# Approximate values from a learned model for materials that may not exist (not simulated directly)

Sb–Te–Se glass (19 at.% Sb, 75 at.% Te and 6 at.% Se) | ML-r2SCAN+rVV10 (remark: a learned potential made the glass) | Young's modulus 20.3 GPa
Co–Si–B glass (8 at.% Co, 78 at.% Si and 14 at.% B) | ML-DFT (r2SCAN) (remark: a learned potential made the glass; the modulus is about 15% above a fully relaxed glass's) | Young's modulus 107 GPa
Zr$_{0.47}$Ti$_{0.28}$Ga$_{0.25}$O$_x$ glass | ML-r2SCAN+rVV10 (remark: a learned potential made the glass) | Young's modulus 128 GPa
Te$_{0.62}$Ca$_{0.24}$La$_{0.14}$O$_x$ glass | ML-r2SCAN+rVV10 (remark: a learned potential made the glass) | Young's modulus 45.8 GPa
ZnZrO$_x$ glass (Zn:Zr = 94:6) | ML-r2SCAN+rVV10 (remark: a learned potential made the glass) | Young's modulus 90 GPa
Co–Al–Fe glass (81 at.% Co, 13 at.% Al and 6 at.% Fe) | ML-DFT (r2SCAN) (remark: a learned potential made the glass; the modulus is about 15% above a fully relaxed glass's) | Young's modulus 155 GPa
Zr–Al–Ca glass (72 at.% Zr, 19 at.% Al and 9 at.% Ca) | ML-DFT (r2SCAN) (remark: a learned potential made the glass; the modulus is about 15% above a fully relaxed glass's) | Young's modulus 69 GPa
amorphous Co73Na27 oxide | ML-r2SCAN+rVV10 (remark: a learned potential made the glass) | Young's modulus 73 GPa